{"formula": "Eu2MgTcO6", "sg": "Cm", "xc": "ML-DFT-r2SCAN", "energy of cohesion [eV atom⁻¹]": 5.63}
{"formula": "Cu3NiSnGe3", "sg": "I4mm", "xc": "ML-DFT-r2SCAN", "energy of cohesion [eV atom⁻¹]": 3.86}
{"formula": "SrPbSiS4", "sg": "P21/m", "xc": "ML-r2SCAN+rVV10", "energy of cohesion [eV atom⁻¹]": 4.46}
{"formula": "UNi2P2", "sg": "I4/mmm", "xc": "ML-DFT-r2SCAN", "energy of cohesion [eV atom⁻¹]": 5.16}
{"formula": "NiPb", "sg": "P63mc", "xc": "ML-r2SCAN+rVV10", "energy of cohesion [eV atom⁻¹]": 3.80}
{"formula": "CsGdMo2O8", "sg": "P2/c", "xc": "ML-DFT-r2SCAN", "energy of cohesion [eV atom⁻¹]": 5.80}
{"formula": "Ni2PtSi", "sg": "Pmma", "xc": "ML-DFT-r2SCAN", "energy of cohesion [eV atom⁻¹]": 5.37}
{"formula": "CeMgSi3N6", "sg": "R3m", "xc": "ML-DFT-r2SCAN", "energy of cohesion [eV atom⁻¹]": 5.68}
{"formula": "Sr2InSnN", "sg": "R3", "xc": "ML-r2SCAN+rVV10", "energy of cohesion [eV atom⁻¹]": 3.63}
{"formula": "Sr4Zn3Ga2Ni3", "sg": "Pm-3m", "xc": "ML-DFT-r2SCAN", "energy of cohesion [eV atom⁻¹]": 2.81}
{"formula": "Sr6In3Co2Sb3Ir2", "sg": "P4mm", "xc": "ML-DFT-r2SCAN", "energy of cohesion [eV atom⁻¹]": 3.68}
{"formula": "BaFe4Si", "sg": "Cmmm", "xc": "ML-DFT-r2SCAN", "energy of cohesion [eV atom⁻¹]": 4.14}
{"formula": "Na2HgGeSe4", "sg": "I-42m", "xc": "ML-DFT-r2SCAN", "energy of cohesion [eV atom⁻¹]": 2.77}
{"formula": "Cs2CdI4", "sg": "I4/mmm", "xc": "ML-r2SCAN+rVV10", "energy of cohesion [eV atom⁻¹]": 2.51}
{"formula": "Rh4Pt3Ga", "sg": "C2/m", "xc": "ML-DFT-r2SCAN", "energy of cohesion [eV atom⁻¹]": 5.43}
{"formula": "CrNiGe", "sg": "P4/nmm", "xc": "ML-DFT-r2SCAN", "energy of cohesion [eV atom⁻¹]": 4.18}
{"formula": "AlSb2O6", "sg": "P-6m2", "xc": "ML-DFT-r2SCAN", "energy of cohesion [eV atom⁻¹]": 4.72}
{"formula": "Y2RhSnSi", "sg": "C2/m", "xc": "ML-DFT-r2SCAN", "energy of cohesion [eV atom⁻¹]": 5.31}
{"formula": "CsGe2Si5Sb", "sg": "R3m", "xc": "ML-r2SCAN+rVV10", "energy of cohesion [eV atom⁻¹]": 3.99}
{"formula": "SrW2O6(SeO3)", "sg": "P21", "xc": "ML-DFT-r2SCAN", "energy of cohesion [eV atom⁻¹]": 5.75}
{"formula": "NbCu2", "sg": "P6/mmm", "xc": "ML-DFT-r2SCAN", "energy of cohesion [eV atom⁻¹]": 4.72}
{"formula": "Y6MnGa3", "sg": "P21/m", "xc": "ML-DFT-r2SCAN", "energy of cohesion [eV atom⁻¹]": 4.08}
{"formula": "LiBeAlSi3As6", "sg": "P21", "xc": "ML-DFT-r2SCAN", "energy of cohesion [eV atom⁻¹]": 3.69}
{"formula": "TbRhSn", "sg": "P-62m", "xc": "ML-DFT-r2SCAN", "energy of cohesion [eV atom⁻¹]": 5.30}